Formula & Space group & Functional & Remark & Estimated bandgap energy [eV] \\
\hline
TiMn$_3$P$_6$Te$_2$O$_{24}$ & R3 & ML-r²SCAN+U & - & 1.92 \\
Be2Si2C3 & P42/nmc & ML-DFT-r2SCAN & - & 1.01 \\
AgY$_4$O$_7$ & C2/m & ML-DFT-r2SCAN & - & 0.18 \\
Sn$_9$Ti$_8$Hf$_4$Ba$_{18}$ & Pm & ML-r²SCAN+rVV10 & - & 0.00 \\
Sn$_2$ZnSb$_4$P$_2$ & Cm & ML-r²SCAN+rVV10 & - & 0.00 \\
Pt₂DySi₂ & P4/nmm & ML-DFT-r2SCAN & 4f levels left out & 0.00 \\
Ag2Cu5Zn5 & C2/m & ML-DFT-r2SCAN & - & 0.00 \\
ZnIr$_3$Ti$_4$ & Fmmm & ML-DFT-r2SCAN & - & 0.00 \\